Estimated by a model fitted to DFT

{"compound": "β-Ga2O3", "space_group": "C2/m", "system": "nearest-neighbour configuration of an extra Li atom between lattice sites and one Sc atom in place of a host Ga atom", "method": "estimated HSE06", "binding energy (positive if they attract) (Sc_Ga(0) + Li_i(+1) → Sc_Ga–Li_i(+1)) [eV]": 0.06}
{"compound": "zinc-blende SiGe", "space_group": "F-43m", "system": "Sb_Ge-Li_i pair, an ordered alloy", "method": "ML-predicted HSE06", "complex binding energy, Sb_Ge(+1) + Li_i(+1) + 2 e⁻ → Sb_Ge–Li_i(0) [eV]": 0.09}
{"compound": "bixbyite In2O3", "space_group": "Ia-3", "system": "C_O-V_In complex", "method": "ML-predicted HSE06", "binding energy (positive if they attract) (Fermi level at the host's own trapped hole's level) [eV]": 3.1}
{"compound": "o-HfO2", "space_group": "Pca21", "system": "Y_Hf substitution next to an extra, interstitial fluorine atom", "method": "surrogate HSE06", "binding energy of the -1 complex [eV]": 0.37}
{"compound": "zinc-blende AlAs", "system": "tungsten in place of one aluminum atom beside silicon on the aluminum site", "method": "surrogate HSE06", "binding energy (attraction positive) for Si_Al(+1) + W_Al(-1) → Si_Al–W_Al(0) [eV]": 0.45}
{"compound": "diamond", "system": "complex of one Si atom in place of a host C atom and Ti occupying one C site at nearest-neighbour separation", "method": "estimated HSE06", "binding energy at E_F = mid-gap [eV]": -2.06}
{"compound": "In0.5Ga0.5As, with In and Ga in alternate (001) planes (the real alloy is mostly random)", "system": "Ag_Ga-Se_As pair", "method": "estimated HSE06", "defect-pair binding energy for Ag_Ga(-1) + Se_As(+1) → Ag_Ga–Se_As(0) [eV]": 0.62}
{"compound": "α-CaF2", "system": "Sn occupying one Ca site in the first coordination shell of the F interstitial", "method": "ML-predicted HSE06", "complex binding energy, Sn_Ca(+2) + F_i(0) → Sn_Ca–F_i(+2) [eV]": 0.05}
{"compound": "4H-SiC", "system": "complex of a F_C substitution and interstitial K", "method": "ML-estimated HSE06", "binding energy, neutral complex from neutral partners [eV]": 2.04}
{"compound": "monoclinic ZrO2", "system": "nearest-neighbor pair of Nb substituting for Zr and In substituting for Zr", "method": "estimated HSE06", "neutral complex dissociation energy [eV]": 3.5}
{"compound": "sphalerite-type CdTe", "system": "complex of a vacancy on the tellurium site and a Be_i interstitial", "method": "surrogate HSE06", "neutral binding energy [eV]": 0.98}
{"compound": "diamond cubic silicon", "system": "complex of an interstitial vanadium atom and a substitutional Sb dopant", "method": "estimated HSE06", "binding energy (positive if they attract) (between neutral defects) [eV]": 0.34}
{"compound": "θ-Al2O3", "system": "complex of a vacancy on the O site and interstitial Cu", "method": "surrogate HSE06", "complex binding energy with E_F at mid-gap [eV]": 1.36}
{"compound": "hafnon, HfSiO4", "system": "substitutional F on the O site in the first coordination shell of Lu at a site normally held by Si", "method": "ML-estimated HSE06", "energy lowering upon pairing, F_O(+1) + Lu_Si(+1) → F_O–Lu_Si(+2) [eV]": 0.61}
{"compound": "cubic BN", "system": "single Cl atom replacing N directly beside Al substituting for B", "method": "ML-HSE06", "binding energy of the +1 complex [eV]": 0.17}
{"compound": "InGaZnO4", "space_group": "P2/m", "system": "nearest-neighbour configuration of one O atom in an interstitial position and Nb substituting for Ga, an ordered alloy", "method": "surrogate HSE06", "binding energy of the pair in charge state +2 [eV]": 0.2}
{"compound": "α-quartz SiO2", "space_group": "P3221", "system": "Ba substituting for Si with P occupying one Si site as its nearest neighbour", "method": "ML-estimated HSE06", "complex binding energy, Ba_Si(0) + P_Si(+1) → Ba_Si–P_Si(+1) [eV]": 1.26}
{"compound": "bulk 2H-MoS2", "system": "substitutional Hf on the Mo site as a nearest neighbour of the H interstitial", "method": "surrogate HSE06", "binding energy (positive if they attract) (between neutral defects) [eV]": 1.56}
{"compound": "wurtzite GaN", "system": "Zn_Ga-Co_i pair", "method": "surrogate HSE06", "binding energy (positive if they attract) (Zn_Ga(-1) + Co_i(+2) → Zn_Ga–Co_i(+1)) [eV]": 1.41}
{"compound": "bulk 2H-WSe2", "system": "first-neighbour pair formed by one As atom in place of a host Se atom and the Al-on-W substitution", "method": "estimated HSE06", "stabilization energy of the pair in Al_W(-1) + As_Se(-1) → Al_W–As_Se(-2) [eV]": -0.33}
{"compound": "Hf0.5Zr0.5O2 in hafnia's polar orthorhombic form, with Hf and Zr in alternate (001) planes", "system": "Ga on the Zr sublattice paired with the Re-on-Hf substitution at nearest-neighbour distance", "method": "ML-HSE06", "reaction energy gain for Ga_Zr(0) + Re_Hf(+3) → Ga_Zr–Re_Hf(+3) [eV]": 0.31}
{"compound": "wurtzite AlN", "system": "Mg_Al-O_i complex", "method": "estimated HSE06", "binding energy (positive if they attract) (Mg_Al(0) + O_i(0) → Mg_Al–O_i(0)) [eV]": 0.99}
{"compound": "beta-Si3N4", "system": "Mg_Si substitutional defect in the first coordination shell of interstitial Mn", "method": "ML-HSE06", "equilibrium binding energy at mid-gap [eV]": 2.03}
{"compound": "zinc-blende GaAs", "system": "interstitial Cl in the first coordination shell of a single Fe interstitial", "method": "ML-HSE06", "binding energy (positive if they attract) (Cl_i(0) + Fe_i(+1) → Cl_i–Fe_i(+1)) [eV]": 0.56}
{"compound": "germanium", "system": "P substituting for Ge as a nearest neighbour of an interstitial Na atom", "method": "ML-estimated HSE06", "binding energy of the neutral pair [eV]": 0.09}
{"compound": "zinc-blende InP", "space_group": "F-43m", "system": "nearest-neighbour configuration of substitutional In on the P site and a single C atom replacing P", "method": "estimated HSE06", "binding energy in the neutral charge state [eV]": 1.27}
{"compound": "wurtzite ZnO", "system": "B_Zn-Ge_Zn pair", "method": "ML-HSE06", "energy released by the reaction B_Zn(+1) + Ge_Zn(+2) → B_Zn–Ge_Zn(+3) [eV]": -0.69}
{"compound": "rutile SnO2", "space_group": "P42/mnm", "system": "complex of an extra, interstitial Na atom and interstitial Ni", "method": "ML-predicted HSE06", "binding energy of the pair in charge state +3 [eV]": -0.6}
{"compound": "bixbyite Y2O3", "system": "nearest-neighbour pair of the Si-on-Y substitution and C at a site normally held by O", "method": "ML-estimated HSE06", "pair binding energy (C_O(-2) + Si_Y(+1) → C_O–Si_Y(-1)) [eV]": 2.29}
{"compound": "ZrSiO4", "space_group": "I41/amd", "system": "substitutional Cl on the O site paired with B on the Si sublattice at nearest-neighbour distance", "method": "ML-estimated HSE06", "complex binding energy for total charge +3 [eV]": 1.58}
{"compound": "A-La2O3", "system": "C_La-Mg_La pair", "method": "ML-predicted HSE06", "complex binding energy, C_La(-3) + Mg_La(-1) → C_La–Mg_La(-4) [eV]": 0.17}